These notes report only estimates from a machine-learned model of what the named methods would give, not calculations or measurements. Some random noise has been added.

Next is substitutional N at the junction of WN and Si(110) (remark: an idealized interface), where estimated r2SCAN puts the interface segregation energy at about -3.1 eV.
Estimated r2SCAN | a substitutional Ga atom at the interface of Si(001) with an overlayer of amorphous Ga0.7La0.3O1.5 (remark: an idealized interface; a learned potential made the glass) | interfacial segregation energy (energy at the preferred interface site, taking the semiconductor interior as zero) | about -0.1 eV
With estimated r2SCAN, the best-site segregation energy (interface minus semiconductor interior) for Sn at a site normally held by Si at the junction of Sr5Si3 and SiGe(001) (remark: an idealized interface) is -0.5 eV.
Estimated r2SCAN predicts the best-site segregation energy (interface minus semiconductor interior) for an interface between ZrGe and SiGe(001) containing the Au_i defect (remark: an idealized interface) to be -2.9 eV.
Method: estimated r2SCAN; property: segregation energy (dopant energy at the best interface site minus that inside the semiconductor); structure: an interstitial Mo atom at the Ge(111) face beneath a layer of Ti2Pd (remark: an idealized interface); value: -3.2 eV.
When the C interstitial at the interface between PtSn4 (relaxed from COD 1522862) and Si(110) (remark: an idealized interface) is treated with estimated r2SCAN, the bulk-to-interface segregation energy is -2.22 eV.
Method: estimated r2SCAN; property: interfacial dopant segregation energy; structure: a substitutional Te atom at the buried interface of AuGa2-covered SiGe(001) (remark: an idealized interface); value: -1.9 eV.
Q: What is the estimated r2SCAN segregation energy (dopant energy at the best interface site minus that inside the semiconductor) for the Cu interstitial at the interface between La (fcc) and SiGe(110) (remark: an idealized interface)? A: -1.2 eV.
When C at an interstitial site at the Si(110) face beneath a layer of CoSi2 (fluorite type) (remark: an idealized interface) is treated with estimated r2SCAN, the interfacial segregation energy is about -1.8 eV.
The estimated r2SCAN functional places the minimum segregation energy (interface minus semiconductor interior, at the most favourable site) for an interface between amorphous Hf0.7Al0.3O1.59N0.18 and SiGe(001) containing substitutional C on the Si site (remark: an idealized interface; a learned potential made the glass) at about -1.10 eV.
[estimated r2SCAN] The interface segregation energy for an extra H atom between lattice sites sitting between the amorphous Hf0.7Al0.3O1.59N0.18 film and the SiGe(001) surface (remark: an idealized interface; a learned potential made the glass) is -1.0 eV.
Estimated minimum segregation energy (interface minus semiconductor interior, at the most favourable site) for N on the Si sublattice sitting between the NbPt2 film and the Si(111) surface (remark: an idealized interface) (estimated r2SCAN): -2.34 eV.
Question: For one Nb atom in an interstitial position at the junction of TiPdGe (relaxed from COD 8102974) and Si(001) (remark: an idealized interface), what is the best-site segregation energy in estimated r2SCAN? Answer: -1.6 eV.
Property: segregation energy (final minus initial energy as the dopant leaves the semiconductor interior for the best interface site); system: an extra B atom between lattice sites at the interface of Ir (fcc) on Si(111) (remark: an idealized interface); estimated r2SCAN value: -3.47 eV.
For a single Se atom replacing Si in the interfacial region of HfNi2Si2/Si(001) (remark: an idealized interface), the best-site segregation energy expected from estimated r2SCAN is -1.93 eV.
The estimated r2SCAN functional places the segregation energy (best interface site versus semiconductor bulk, negative values favour pile-up) for Al substituting for Ge at the buried interface of LaPb3-covered Ge(001) (remark: an idealized interface) at about -0.6 eV.
Here the segregation energy (minimum dopant energy over interface sites minus its energy within the semiconductor) for C on the Si sublattice sitting between the Cr3Si (A15) film and the Si(001) surface (remark: an idealized interface) is given by estimated r2SCAN as -1.4 eV.
